Estimates from a network trained on simulations (not simulated directly):

Calculations on SrCrO<sub>4</sub> (strontium chromate) in Cmcm with ML-DFT (r2SCAN) yield an estimated least direct gap with spin-orbit coupling of 2.96 eV.
With ML-hybrid DFT (HSE06), we obtain for Cs<sub>4</sub>Na<sub>2</sub>CeSiBiS<sub>8</sub> in P-1 an estimated least direct gap with spin-orbit coupling of 2.47 eV.
Calculations on CaCd<sub>2</sub>S<sub>3</sub> in I4/mmm with ML-DFT (r2SCAN) yield an estimated least direct gap with spin-orbit coupling of 1.77 eV.
With ML-hybrid DFT (HSE06), we obtain for TlCsBr<sub>4</sub> in P-42c an estimated least direct gap with spin-orbit coupling of 2.73 eV.